Machine-learning estimates, not calculations

* Pt5Se4 (001) (P21/c) on top of Nb (110) (Im-3m): surrogate r2SCAN+rVV10 work of separation W_sep 3.4 J m⁻²
* CsO (010) (Immm) on top of ZrS3 (001) (P21/m): surrogate r2SCAN+rVV10 work of separation W_sep 0.4 J m⁻²
* ZrTe (10-10) (P-6m2) on top of ZnAs (001) (Pbca): surrogate r2SCAN+rVV10 (remark: this method failed a lab check: work of separation) work of separation W_sep 0.4 J m⁻²
* KMgF3 (100) (Pm-3m) on top of GaSb (100) (F-43m): surrogate r2SCAN+rVV10 work of separation W_sep 0.3 J m⁻²
* AlN (0001)B (P63mc) on top of Cu2O (111) (Pn-3m): surrogate r2SCAN+rVV10 work of separation W_sep 2.5 J m⁻²
* CoS2 (100) (Pa-3) on top of CaZrO3 (100) (Pnma): surrogate r2SCAN+rVV10 (remark: this method failed a lab check: work of separation) work of separation W_sep 0.8 J m⁻²
* Sn (101) (I41/amd) on top of AgGaTe2 (110) (I-42d): surrogate r2SCAN+rVV10 (remark: this method failed a lab check: work of separation) work of separation W_sep 0.6 J m⁻²
* R-3m Sb(0001) on I4/mcm Ta2Ni(101): surrogate r2SCAN+rVV10 work of separation W_sep 2.8 J m⁻²